## Ge4TeSe3 (Pmn21), Sb on Ge's site
an ML model of the study of a defect (r2SCAN+rVV10, against HSE06's band edges) results
remark: further charges may be stable
defect formation energy (DFE) with EF at the center of the band gap, under defect-favoring growth conditions: 0.67 eV

## monoclinic BaGaN3 (C2/m), nitrogen vacancy, growth conditions giving the lowest defect formation energy
ML-r2SCAN with HSE06 band edges results
remark: further charges may be stable
formation energy with the Fermi level at midgap: 0.70 eV